The numbers that follow are not calculations or measurements: all are machine-learned estimates of what the specified method would give. Some random noise has been added.

What does ML-predicted HSE06 give for the Eb for neutral pair from neutral constituents (positive means attraction) of Ag on Si's site next to Cd on Si's site in diamond cubic Si (Fd-3m)? about 1.4 eV.
The predicted relaxed film-substrate work of separation for Ag(111) deposited over 6.3 Mg atoms per square nanometre on Ti-terminated Ti₅Si₃(0001) (remark: not checked against measurements), using ML-predicted r2SCAN, is 2.3 J/m^2.
In the ML-predicted HSE06 description of the selenium–zirconium complex (Se_P–Zr_In) in InP, the pairing energy for neutral defects (positive = bound) is 0.4 eV.
Based on ML-predicted r2SCAN, the segregation energy per atom (most stable interface position minus a position inside the semiconductor) for substitutional Bi on the Ge site at the interface that Ge(110) forms with Ru₂Si (remark: an idealized interface) is estimated at -1.38 eV.
Within ML-predicted HSE06, the binding energy for neutral defects (positive if bound) for a v(W)-H(i) pair in tungstenite (tungsten disulphide) (P63/mmc, No. 194) comes to about 2.39 eV.
The ML-predicted r2SCAN value of the energy of segregation (dopant at the optimal interface site minus dopant in the semiconductor) for substitutional Se at the boundary between Si(001) and a film of amorphous Ta₀.₉Nb₀.₁O₂.₅ (remark: an idealized interface; a learned potential made the glass) is -1.7 eV.
Estimated binding energy (drop in energy from two distant neutral defects to one neutral pair) for Sc occupying one Mo site directly beside substitutional O on the Se site in 1L-MoSe₂ (ML-predicted HSE06): 1.09 eV.
